Machine-learning estimates, not calculations

formula, method, remark, work of separation [J m⁻²]
film of WSi₂(001) (I4/mmm) on V₂C(111) (Pbcn), ML-predicted r2SCAN+rVV10, -, 4.1
film of PrH₂(111) (Fm-3m) on BaO(100) (Fm-3m), ML-predicted r2SCAN+rVV10, this method failed a lab check: work of separation, 0.5
film of AlInP₂(100) (P-4m2) [zincblende (110)] on ZnAl₂Te₄(100) (I-4), ML-predicted r2SCAN+rVV10, -, 0.2
film of TaSe₃(001) (P2₁/m) on Na₂PtO₂(011) (Immm), ML-predicted r2SCAN+rVV10, this method failed a lab check: work of separation, 0.6
film of NaNO₃(10-11) (R-3c) on Sr₂Sn(100) (Pnma), ML-predicted r2SCAN+rVV10, -, 0.9
film of Pt(100) (Fm-3m) on KHoS₂(10-14) (R-3m), ML-predicted r2SCAN+rVV10, this method failed a lab check: work of separation, 1.8
film of Cu₆Sn₅(001) (C2/c) on NdHg(100) (Pm-3m), ML-predicted r2SCAN+rVV10, -, 2.6
film of InBi(001) (P4/nmm) on C(100) (Fd-3m), ML-predicted r2SCAN+rVV10, this method failed a lab check: work of separation, 1.2
film of TbMg(100) (Pm-3m) on SrS(100) (Fm-3m), ML-predicted r2SCAN+rVV10, this method failed a lab check: work of separation, 1
film of Ac(111) (Fm-3m) on Sr₂Si(100) (Pnma), ML-predicted r2SCAN+rVV10, this method failed a lab check: work of separation, 0.9
film of YB₄(110) (P4/mbm) on Cu₃Al(021) (Pmmn), ML-predicted r2SCAN+rVV10, -, 3
film of Ti₃B₄(001) (Immm) on CoSi₂(110) (Fm-3m), ML-predicted r2SCAN+rVV10, -, 3.7